Machine-learning estimates for materials that may not exist.

formula  functional  remark  interfacial work of separation [J m-2]
trigonal Ho2O2Se(0001)/KBeF3(100) (Pm-3m)  ML-r2SCAN+rVV10  this method failed a lab check  0.74
monoclinic Pt3Si(110)/orthorhombic Ba2ZnSb2(010)  ML-r2SCAN+rVV10  this method failed a lab check  1.65